1. Co₂MnSi (111) (Fm3̄m)/BaMoO₄ (112) (I4₁/a) interface, coincidence cell 2: ML-r²SCAN+rVV10 (remark: this method failed a lab check) work of separation (WoS) 1.40 J/m²
2. In (101) (I4/mmm)/SiGe (110) (F4̄3m) interface: ML-r²SCAN+rVV10 (remark: this method failed a lab check) work of separation (WoS) 1.43 J/m²
3. RuO₂ (110) (P4₂/mnm)/MoS₂ (0001) (R3m) interface: ML-r²SCAN+rVV10 (remark: this method failed a lab check) work of separation (WoS) 0.40 J/m²
4. Fm-3m LaSb(100) on Fm-3m Co(100): ML-r²SCAN+rVV10 (remark: this method failed a lab check) work of separation (WoS) 2.02 J/m²
5. Fm-3m NbN(100) on P42/mnm V8N(100): ML-r²SCAN+rVV10 (remark: this method failed a lab check) work of separation (WoS) 4.36 J/m²
6. SrCl₂ (111) (Fm3̄m)/Ag₂BaS₂ (0001) (P3̄m1) interface: ML-r²SCAN+rVV10 (remark: this method failed a lab check) work of separation (WoS) 0.40 J/m²
7. Fm-3m LiF(100) on F-43m LuNiSb(110): ML-r²SCAN+rVV10 (remark: this method failed a lab check) work of separation (WoS) 0.49 J/m²
8. La (0001) (P6₃/mmc)/La₂O₂Te (103) (I4/mmm) interface: ML-r²SCAN+rVV10 (remark: this method failed a lab check) work of separation (WoS) 1.22 J/m²
9. CaO (100) (Fm3̄m)/TiB₂ (101̄2) (P6/mmm) interface: ML-r²SCAN+rVV10 (remark: this method failed a lab check) work of separation (WoS) 1.84 J/m²
10. Fm-3m GeTe(110) on C2/m Al2O3(100): ML-r²SCAN+rVV10 (remark: this method failed a lab check) work of separation (WoS) 0.30 J/m²
11. CsPbF₃ (110) (Pm3̄m)/Si (100) (Fd3̄m) interface: ML-r²SCAN+rVV10 (remark: this method failed a lab check) work of separation (WoS) 1.04 J/m²
12. P-4m2 Si3Ge(112) [diamond structure (110)] on I-42d CuAlSr2(110): ML-r²SCAN+rVV10 (remark: this method failed a lab check) work of separation (WoS) 1.98 J/m²
13. LaRh (010) (Cmcm)/BaSi₂O₅ (100) (Pnma) interface: ML-r²SCAN+rVV10 (remark: this method failed a lab check) work of separation (WoS) 0.61 J/m²
14. Mo₂B (101) (I4/mcm)/Ru (101̄0) (P6₃/mmc) interface, coincidence cell 3: ML-r²SCAN+rVV10 (remark: this method failed a lab check) work of separation (WoS) 5.73 J/m²
15. YAg (110) (Pm3̄m)/AlAs (111)A (F4̄3m) interface, coincidence cell 2: ML-r²SCAN+rVV10 (remark: this method failed a lab check) work of separation (WoS) 1.92 J/m²
16. CaMg₂N₂ (101̄1) (P3̄m1)/B (111) (Fd3̄m) interface, coincidence cell 2: ML-r²SCAN+rVV10 (remark: this method failed a lab check) work of separation (WoS) 2.00 J/m²
17. Ca₂Sn (100) (Pnma)/GeO₂ (100) (P4₂/mnm) interface: ML-r²SCAN+rVV10 (remark: this method failed a lab check) work of separation (WoS) 1.52 J/m²
18. C2/m AlNbO4(001) on F-43m GaAs(100), fit 2: ML-r²SCAN+rVV10 (remark: this method failed a lab check) work of separation (WoS) 0.57 J/m²
19. CdTe (100) (F4̄3m)/RbF (100) (Fm3̄m) interface: ML-r²SCAN+rVV10 (remark: this method failed a lab check) work of separation (WoS) 0.32 J/m²
20. Fm-3m ZrO2(110) on R-3m NaN3(11-20): ML-r²SCAN+rVV10 (remark: this method failed a lab check) work of separation (WoS) 0.98 J/m²
21. MnBi (101̄0) (P6₃/mmc)/MoTe₂ (0001) (P6₃/mmc) interface: ML-r²SCAN+rVV10 (remark: this method failed a lab check) work of separation (WoS) 0.26 J/m²
22. YOF (0001) (R3̄m)/ScN (100) (Fm3̄m) interface: ML-r²SCAN+rVV10 (remark: this method failed a lab check) work of separation (WoS) 0.57 J/m²
23. Fm-3m La(111) on R-3m GeSb2Te4(0001): ML-r²SCAN+rVV10 (remark: this method failed a lab check) work of separation (WoS) 1.92 J/m²
24. BiVO₄ (010) (C2/c)/SiC (111)B (F4̄3m) interface: ML-r²SCAN+rVV10 (remark: this method failed a lab check) work of separation (WoS) 2.47 J/m²